Machine-learning estimates, not calculations

Formula & Theory & Remark & Work of separation [J/m²] \\
\hline
Ni₂In₃(0001)/cubic La(111) junction & surrogate r²SCAN+rVV10 & - & 2.5 \\
Ti₃InN(100)/TaSb₂(201̄) junction & surrogate r²SCAN+rVV10 & - & 2.2 \\
Ca₂AsI(0001)/PbTi₃O₇(001) junction & surrogate r²SCAN+rVV10 & - & 0.3 \\
Pd(111)/Co₂B(101) junction & surrogate r²SCAN+rVV10 & - & 4.4 \\
P-3m1 Zr5Te6(11-20) on Fm-3m Na2Te(110) & surrogate r²SCAN+rVV10 & this method failed a lab check: work of separation & 0.6 \\
LaFeO₃(100)/RbSmO₂(101̄4) junction & surrogate r²SCAN+rVV10 & - & 0.9 \\
P63/mcm Y5Ge3(10-10) on Amm2 La4O4Se3(100) & surrogate r²SCAN+rVV10 & this method failed a lab check: work of separation & 1.9 \\
InI(111)/Na₂O(111) junction & surrogate r²SCAN+rVV10 & - & 0.4 \\
Cu₃Sn(100)/TiRe(110) junction & surrogate r²SCAN+rVV10 & - & 3.6 \\
P4/mmm BaNb4O6(100) on P4/mmm BaNb7O9(001) & surrogate r²SCAN+rVV10 & - & 3.2 \\
Be(101̄0)/Pa(110) junction & surrogate r²SCAN+rVV10 & - & 3.4 \\
rhombohedral Ga₂O₃(101̄1)/BeO(101̄0) junction & surrogate r²SCAN+rVV10 & - & 2.5 \\
TiW(100) [bcc (100)]/LaGa₂(101̄2) junction & surrogate r²SCAN+rVV10 & - & 3.2 \\
OsO₂(110) with an Os(0001) overlayer & surrogate r²SCAN+rVV10 & this method has passed no lab check, and failed one on pairs that react & 2.6 \\
TaAs₂(101̄)/Na₂O(111) junction & surrogate r²SCAN+rVV10 & this method failed a lab check: work of separation & 0.4 \\
Ti(0001) on SiO2(001) (α-cristobalite structure) & surrogate r²SCAN+rVV10 & this method failed a lab check: a work of adhesion's change between two substrates & 3.4 \\